Estimated by a model fitted to DFT

Im-3m V(110) on Fm-3m TiC(100)
functional: ML-predicted r2SCAN+rVV10
work of separation: 4.39 J/m²

hexagonal AlN(112̄0)/tetragonal ScPO₄(110)
functional: ML-predicted r2SCAN+rVV10
work of separation: 1.11 J/m²

cubic Fe₄N(110)/hexagonal WC(101̄0)
functional: ML-predicted r2SCAN+rVV10
work of separation: 4.95 J/m²

rock-salt InTe(111)/orthorhombic VB(010)
functional: ML-predicted r2SCAN+rVV10
work of separation: 2.63 J/m²

body-centered tetragonal In(101)/bcc W(110)
functional: ML-predicted r2SCAN+rVV10
work of separation: 3.02 J/m²

orthorhombic Ag₂SO₄(111)/cubic Si(110)
functional: ML-predicted r2SCAN+rVV10
work of separation: 1.61 J/m²

Chevrel-phase Mo₃Te₄(112̄0)/tetragonal AgInS₂(110)
functional: ML-predicted r2SCAN+rVV10
remark: this method failed a lab check: work of separation
work of separation: 0.47 J/m²

C2/m AlNbO4(110) on P63/mmc BaAgSb(0001)
functional: ML-predicted r2SCAN+rVV10
work of separation: 0.64 J/m²